ML estimates for real and hypothetical materials (not first-principles results)

## Ta3Ni–amorphous ZrO2 interface
ML-DFT (r2SCAN) results
remark: a learned potential made the glass
work of separation W_sep without relaxation: 3.59 J/m²

## Y8Ge5Se (space group I-4)
ML-DFT (r2SCAN) results
electrical resistivity at 300 K: 180 uOhm cm